{"compound": "a-Ga11Ge8Sb24Se30S27 (at.%)", "method": "ML-HSE", "remark": "a learned potential made the glass", "predicted E_gap (excl. tail states) [eV]": 2.10}
{"compound": "a-(Al2O3)0.393(SiO2)0.415(Y2O3)0.089(TiO2)0.104", "method": "ML-r²SCAN", "remark": "a learned potential made the glass", "predicted band gap including tail states [eV]": 3.40}
{"compound": "a-Ga22Sb6Te37Se35 (at.%)", "method": "ML-r²SCAN+D3", "remark": "a learned potential made the glass", "predicted E_gap (excl. tail states) [eV]": 1.15}
{"compound": "a-(SiO2)0.592(La2O3)0.211(Al2O3)0.197", "method": "ML-r²SCAN", "remark": "a learned potential made the glass", "predicted band gap including tail states [eV]": 4.42}
{"compound": "a-Si15As36S49 (at.%)", "method": "ML-HSE", "remark": "a learned potential made the glass", "predicted E_gap (excl. tail states) [eV]": 2.67}
{"compound": "amorphous Si62Be16Sc11Ta11 oxide", "method": "ML-r²SCAN", "remark": "a learned potential made the glass", "predicted band gap including tail states [eV]": 4.10}
{"compound": "amorphous Si87Ta13 oxynitride with 10% N", "method": "ML-r²SCAN", "remark": "a learned potential made the glass", "predicted band gap including tail states [eV]": 3.03}
{"compound": "a-Ta0.56Si0.4Al0.04O1.35N0.61", "method": "ML-r²SCAN", "remark": "a learned potential made the glass", "predicted band gap including tail states [eV]": 2.48}
{"compound": "a-(SiO2)0.601(La2O3)0.294(In2O3)0.105", "method": "ML-HSE", "remark": "a learned potential made the glass", "predicted band gap including tail states [eV]": 5.27}
{"compound": "a-Si0.73Y0.27O1.14N0.49", "method": "ML-HSE", "remark": "a learned potential made the glass", "predicted band gap including tail states [eV]": 4.61}
{"compound": "a-(La2O3)0.523(Al2O3)0.215(Y2O3)0.131(TiO2)0.131", "method": "ML-HSE", "remark": "a learned potential made the glass", "predicted band gap including tail states [eV]": 4.92}
{"compound": "a-(Al2O3)0.351(MgO)0.419(SiO2)0.23", "method": "ML-r²SCAN", "remark": "a learned potential made the glass", "predicted band gap including tail states [eV]": 4.00}
{"compound": "amorphous Al35Mg30Si24Sc11 oxide", "method": "ML-r²SCAN", "remark": "a learned potential made the glass", "predicted band gap including tail states [eV]": 4.20}
{"compound": "a-(La2O3)0.418(SiO2)0.355(ZnO)0.227", "method": "ML-HSE", "remark": "a learned potential made the glass", "predicted band gap including tail states [eV]": 5.14}
{"compound": "a-Si0.67Sc0.29Y0.04O1.67N0.11", "method": "ML-HSE", "remark": "a learned potential made the glass", "predicted band gap including tail states [eV]": 5.00}
{"compound": "amorphous Si42Sb16Te42", "method": "ML-HSE", "remark": "a learned potential made the glass", "predicted E_gap (excl. tail states) [eV]": 1.50}